Surrogate-model predictions

* LaCuO3(01-12) [R-3c] grown on Ag(100) [Fm-3m]: ML-predicted r2SCAN+rVV10 work of separation 2.16 J/m2
* Pt(001) deposited on B-terminated ScB2(11−21) (aluminium diboride structure): ML-predicted r2SCAN+rVV10 (remark: this method has passed no lab check, and failed one on pairs that react) work of separation 5.11 J/m2
* Tm(0001) [P63/mmc] grown on FeSi(100) [P213]: ML-predicted r2SCAN+rVV10 (remark: this method failed a lab check: work of separation) work of separation 4.01 J/m2
* Bi(0001) deposited on Nb2C(01−11) (anti-CdI2 structure): ML-predicted r2SCAN+rVV10 (remark: this method has passed no lab check, and failed one on pairs that react) work of separation 1.51 J/m2